Compound; Space group; System; Functional; Result
CsLiS2O7; I-4; -; ML-r²SCAN; hole DOS mass mdh 26 m_e
Ag2B4O7; No. 2; neutral boron vacancy (V_B), B-rich; ML-r²SCAN; total moment difference (final − initial) 1.1 μB